* TaSbO₅ (P1̄, no. 2): ML-r2SCAN meta-GGA shear modulus of elasticity 97 GPa
* ScTi2SiSb2Ir3 (R3m): ML-r2SCAN meta-GGA shear modulus of elasticity 71 GPa
* Nb₃₅WC₁₈ (Cm, no. 8): ML-GGA-PBEsol shear modulus of elasticity 119 GPa
* Y₂ScCu₄Ge₄ (Immm, no. 71): ML-r2SCAN meta-GGA shear modulus of elasticity 76 GPa
* SrNd₂Co₂Si₃O₁₂ (I4₁/acd, no. 142): ML-r2SCAN+U+rVV10 shear modulus of elasticity 75 GPa
* CaGdCuS3 (Cmcm): ML-r2SCAN+rVV10 shear modulus of elasticity 28.6 GPa
* AgBiF₄ (R3m, no. 160): ML-r2SCAN meta-GGA shear modulus of elasticity 17.0 GPa
* La₉Te₄C₃S₂ (Amm2, no. 38): ML-r2SCAN meta-GGA shear modulus of elasticity 38.3 GPa
* Sc₅NSe₅ (C2/m, no. 12): ML-r2SCAN meta-GGA shear modulus of elasticity 55 GPa
* SmMnSi (P4/nmm, no. 129): ML-r2SCAN meta-GGA shear modulus of elasticity 57 GPa
* MgBe₃Ge₄Se₈Cl₈ (Cc, no. 9): ML-r2SCAN meta-GGA shear modulus of elasticity 6.3 GPa
* Sc₂AuPd₂ (C2/c, no. 15): ML-GGA-PBEsol shear modulus of elasticity 33.9 GPa
* ZrSc₂Nb₉O₇ (P4̄m2, no. 115): ML-r2SCAN meta-GGA shear modulus of elasticity 88 GPa
* AgHg₂CdInTeS₄ (C222₁, no. 20): ML-r2SCAN+rVV10 shear modulus of elasticity 13.3 GPa
* La₁₄YZr₂Bi₇Te₄ (P4/mmm, no. 123): ML-r2SCAN+rVV10 shear modulus of elasticity 29.5 GPa
* MgRuTe (P2₁3, no. 198): ML-r2SCAN meta-GGA shear modulus of elasticity 40.8 GPa
* LiHf₇As₈ (Fm3̄m, no. 225): ML-r2SCAN meta-GGA shear modulus of elasticity 71 GPa
* Y3Zr2Sn2Bi (Cmcm): ML-r2SCAN meta-GGA shear modulus of elasticity 45.0 GPa
* ThFr₃ (Pm3̄m, no. 221): ML-r2SCAN meta-GGA shear modulus of elasticity 5.3 GPa
* La₇Lu₈ScO₂₄ (Pnma, no. 62): ML-r2SCAN meta-GGA shear modulus of elasticity 76 GPa
* AgSnSeS (P4mm, no. 99): ML-r2SCAN+rVV10 shear modulus of elasticity 23.1 GPa
* Ba₈NiAu₂ (C2/m, no. 12): ML-r2SCAN meta-GGA shear modulus of elasticity 5.8 GPa
* Ba₂Pt₂Sc (Immm, no. 71): ML-r2SCAN meta-GGA shear modulus of elasticity 16.7 GPa
* MoPt₁₀Si₃ (Fm3̄m, no. 225): ML-r2SCAN meta-GGA shear modulus of elasticity 70 GPa
* TaPSiO7 (P213): ML-r2SCAN meta-GGA shear modulus of elasticity 55 GPa
* Pb₃PS (P2₁/m, no. 11): ML-r2SCAN+rVV10 shear modulus of elasticity 13.5 GPa
* Ga₂Te₃ (gallium(III) telluride) (Fd3̄, no. 203): ML-r2SCAN+rVV10 shear modulus of elasticity 15.8 GPa
* Ho₄AlS₃ (Pm3̄m, no. 221): ML-GGA-PBEsol shear modulus of elasticity 54 GPa
* InB₃₁N₃₂ (P4̄3m, no. 215): ML-r2SCAN meta-GGA shear modulus of elasticity 249 GPa
* Sr3Ga3Ge2NbO14 (P321): ML-r2SCAN meta-GGA shear modulus of elasticity 45.3 GPa
* MgTi₂AgIrPt (P4/mmm, no. 123): ML-r2SCAN meta-GGA shear modulus of elasticity 60 GPa
* AcNiIn (Pnma, no. 62): ML-r2SCAN meta-GGA shear modulus of elasticity 23.8 GPa